Properties predicted by machine learning for real and hypothetical materials (not first-principles results):

- zirconium nickel arsenide (ZrNiAs2) [P4/nmm]: ML-HSE estimated energy band gap 0.0 eV
- Fr3ILi2O6 [C2/m]: ML-HSE estimated energy band gap 3.5 eV
- potassium copper palladium fluoride (K4Cu3PdF12) [Im-3m]: ML-HSE estimated energy band gap 1.5 eV
- HfNb2O12Pb4Zn [Pm]: ML-G0W0 with spin-orbit coupling estimated energy band gap 3.4 eV
- Sb4Si3 [R-3m]: ML-HSE estimated energy band gap 0.0 eV
- Sr6WMo3O18 [R3]: ML-HSE estimated energy band gap 4.4 eV
- BrI4Pb2Rb [Pnna]: ML-HSE estimated energy band gap 3.2 eV
- CuF7Si3Sr4 [P2]: ML-HSE estimated energy band gap 0.9 eV